Machine-learning estimates, not calculations

* Pm-3m ScAl3(100) on Pm-3m HfRu(100): surrogate r2SCAN+rVV10 work of separation 4.78 J/m²
* iridium(111) bonded to B-terminated aluminium diboride-type hafnium diboride (0001): surrogate r2SCAN+rVV10 (remark: this method has passed no lab check, and failed one on pairs that react) work of separation 4.86 J/m²
* I4/m Ti$_5$Se$_4$(110)/R$\bar{3}$c gallium borate (10$\bar{1}$4) interface: surrogate r2SCAN+rVV10 (remark: this method failed a lab check: work of separation) work of separation 0.81 J/m²
* Pnma cesium lead bromide (010)/Immm Rb$_2$PtS$_2$(001) interface: surrogate r2SCAN+rVV10 work of separation 0.52 J/m²
* R$\bar{3}$m Pt$_2$Te$_3$(0001)/P6$_3$mc cadmium sulfide (0001)A interface: surrogate r2SCAN+rVV10 (remark: this method failed a lab check: work of separation) work of separation 0.35 J/m²
* CuPd(110) on Sr-ended SrMoO3(001) (cubic perovskite structure): surrogate r2SCAN+rVV10 (remark: this method has passed no lab check, and failed one on pairs that react) work of separation 1.53 J/m²
* CuZn(110) on YF3(001) (β-YF3 structure): surrogate r2SCAN+rVV10 (remark: this method failed a lab check: a work of adhesion's change between two substrates) work of separation 0.57 J/m²
* Fm-3m MnO(100) on I4/mmm K2MgH4(001): surrogate r2SCAN+rVV10 work of separation 0.53 J/m²
* P6$_3$/mmc Ti$_2$GaC(0001)/P6$_2$22 tantalum digermanide (10$\bar{1}$0) interface: surrogate r2SCAN+rVV10 work of separation 3.93 J/m²
* cadmium(0001) bonded to rhombohedral trifluoride-type aluminum fluoride (11$\bar{2}$0): surrogate r2SCAN+rVV10 (remark: this method failed a lab check: a work of adhesion's change between two substrates) work of separation 0.25 J/m²
* Pm$\bar{3}$m AuZn(110)/P4$_2$/mnm magnesium hydride (100) interface: surrogate r2SCAN+rVV10 (remark: this method failed a lab check: work of separation) work of separation 1.12 J/m²
* Fd$\bar{3}$m PrPt$_2$(110)/Pbcm thallium fluoride (100) interface: surrogate r2SCAN+rVV10 (remark: this method failed a lab check: work of separation) work of separation 1.16 J/m²
* Im$\bar{3}$m tungsten(110)/P2$_1$/m hafnium triselenide (001) interface: surrogate r2SCAN+rVV10 (remark: this method failed a lab check: work of separation) work of separation 1.81 J/m²
* P6/mmm YCu$_5$(0001)/Pnma tin monosulfide (100) interface: surrogate r2SCAN+rVV10 (remark: this method failed a lab check: work of separation) work of separation 1.45 J/m²
* Pm$\bar{3}$m PdCu$_3$(100)/P2$_1$/c Pt$_5$Se$_4$(001) interface: surrogate r2SCAN+rVV10 work of separation 2.03 J/m²
* CuPd(110) bonded to fluorite-type thorium dioxide (110): surrogate r2SCAN+rVV10 (remark: this method failed a lab check: a work of adhesion's change between two substrates) work of separation 1.41 J/m²